Approximate values from a learned model (not simulated directly):

We ran ML-r²SCAN on amorphous Sb36Te35S29 (remark: a learned potential made the glass) and found that its static dielectric constant ε_0 is 36.8.

When Al on Ge's site in Ge5Si11 [P1] is calculated with ML-r2SCAN with HSE06 band edges (remark: further charges may be stable), the (0/−) CTL above the VBM is 0.01 eV.

When amorphous SiO2/HfO2 with an oxide layer of 75% Sc and 25% Sm is calculated with ML-r²SCAN (remark: a learned potential made the glass; this method failed a lab check; the HfO2 is largely crystalline), the shift in threshold voltage is -0.225 V.

When amorphous Si59Fe37Sr4 oxide is calculated with ML-r2SCAN with HSE06's shift (remark: a learned potential made the glass; this method failed a lab check), the estimated Tauc gap is 4.61 eV.

We ran ML-HSE on tetragonal Sr4As2O [I-42d, tetragonal] and found that its estimated energy gap is 1.99 eV.

When the PbZr0.25Sn0.75O3/LaScO3 heterojunction (substrate: PbZr0.25Sn0.75O3(001)) is calculated with an ML model of a dielectric-dependent hybrid + spin-orbit coupling (remark: this method failed a lab check), the valence band offset E_v(PbZr0.25Sn0.75O3) − E_v(LaScO3) is 0.57 eV.

We ran ML-r2SCAN with HSE06 band edges on a P substitutional on Se in tetragonal Zn2SeS [P-4m2, tetragonal] (remark: further charges may be stable) and found that its (0/−) CTL above the VBM is 0.59 eV.

When a-GeTeS (atomic ratio Ge:Te:S = 55:38:7) is calculated with ML-r2SCAN+rVV10 (remark: a learned potential made the glass), the modulus of elasticity is 34.6 GPa.